* tetragonal K2LiSbS4 (I-42m), temperature: 300: ML-r2SCAN+rVV10 mean lattice thermal conductivity with one isotope of each element at 300 K by the Boltzmann equation in r2SCAN 1.15 W/(m K)